Rough figures, taken from calculations and perturbed at random.

Applied to P4₂/mnm TiO₂ (101) on P4₂/m La₂Pd₂O₅ (110), approximate r2SCAN+rVV10 with HSE06 band edges gives the conduction band offset of TiO₂ with respect to La₂Pd₂O₅ as about -0.51 eV.
The value we adopt for the approximate HSE06 + SOC ΔΦBn of the selenium impurity occupying germanium site 8 in plane 5, surrounded by 1 Ge and 3 Si, at an amorphous Ti₀.₅₀(Si,Ge)0.50 contact on Si₀.₅Ge₀.₅ (wide sample 3) is -0.87 eV.
The trap level Et − Ev (+1/-1) for the niobium-strontium pair (Nb_Zr–Sr_Zr) in monoclinic ZrO₂ (P2₁/c, #14) (remark: the host may rearrange around Nb_Zr–Sr_Zr(+1)), according to approximate r²SCAN, is about 0.2 eV.
According to approximate PBE0, the Eb for Al_Si⁰ + La_Hf⁺¹ ⇌ (Al_Si-La_Hf)⁺¹ (positive = bound) for the aluminum-lanthanum pair (Al_Si–La_Hf) in hafnon (HfSiO₄) (remark: Al_Si–La_Hf can rearrange into a lower defect) equals -0.14 eV.
For the molybdenum–vacancy pair moving on the copper sublattice in Cu, the approximate r²SCAN solute-vacancy binding energy (positive when binding is favorable) is about 0.01 eV.
[approximate r²SCAN] The ΔEm for 3D migration for the bismuth–vacancy pair moving on the carbon sublattice in diamond-cubic C (q = -1) (remark: r2SCAN's barrier changed by -0.99 eV from the smaller supercell to the larger, so it may not be converged in the cell's size) is 10.97 eV.
Here the conduction band offset of AlP₀.₈₇₅Sb₀.₁₂₅ with respect to Al₀.₈₁₂₅Ga₀.₁₈₇₅As for the AlₓGa₁₋ₓAs (x = 0.8125)/AlP₁₋ₓSbₓ (x = 0.125) heterojunction, strained to AlAs (001) is given by approximate HSE06 + SOC as -0.52 eV.
Going by approximate HSE06 (Ansatz, unrelaxed), the ΔΦBn for the boron dopant replacing silicon at site 1 of atomic plane 5 (coordinated by 4 Si) at the interface between silicon and amorphous Ti₀.₅₀Si₀.₅₀, sample 23 should be about 1.12 eV.
